Estimates for ideal, clean interfaces

## Re(0001) grown on ZrIr₃(111)
estimated r2SCAN+rVV10 results
separation work: 6.16 J/m2

## Sn(110) grown on BaSnF₆(01-12)
estimated r2SCAN+rVV10 results
remark: this method failed a lab check: work of separation
separation work: 0.65 J/m2

## AuSn(0001) grown on ZrNi₃(10-10)
estimated r2SCAN+rVV10 results
separation work: 2.85 J/m2

## TiN(100) grown on MgS(100)
estimated r2SCAN+rVV10 results
remark: this method failed a lab check: work of separation
separation work: 0.59 J/m2

## TbZn(110) grown on Na₃As(0001)
estimated r2SCAN+rVV10 results
remark: this method failed a lab check: work of separation
separation work: 0.84 J/m2

## Ta₂N(11-2-1) grown on PdCoO₂(0001)
estimated r2SCAN+rVV10 results
separation work: 5.46 J/m2

## CaTe(100) grown on Ca₃BiN(100)
estimated r2SCAN+rVV10 results
separation work: 0.74 J/m2

## Mo₂N(100) grown on Cu₂HgSiSe₄(010)
estimated r2SCAN+rVV10 results
remark: this method failed a lab check: work of separation
separation work: 1.52 J/m2

## PdGe(011) grown on PbO(100)
estimated r2SCAN+rVV10 results
remark: this method failed a lab check: work of separation
separation work: 0.47 J/m2

## Pd₂Si(10-10) grown on InSb(110)
estimated r2SCAN+rVV10 results
remark: this method failed a lab check: work of separation
separation work: 1.56 J/m2

## YIr₂(110) grown on BaCu₂Se₂(001)
estimated r2SCAN+rVV10 results
remark: this method failed a lab check: work of separation
separation work: 2.78 J/m2

## YPd₃(100) grown on NaCl(100)
estimated r2SCAN+rVV10 results
remark: this method failed a lab check: work of separation
separation work: 1 J/m2

## Fm-3m Co2FeAl(111) on R-3m PtTe(0001)
estimated r2SCAN+rVV10 results
separation work: 2.47 J/m2

## Ru(10-11) grown on Nb₃Pt(100)
estimated r2SCAN+rVV10 results
separation work: 5.56 J/m2

## YMg(100) grown on PdGa(100)
estimated r2SCAN+rVV10 results
separation work: 2.77 J/m2

## IrGe₄(10-11) grown on HfS₂(0001)
estimated r2SCAN+rVV10 results
remark: this method failed a lab check: work of separation
separation work: 0.42 J/m2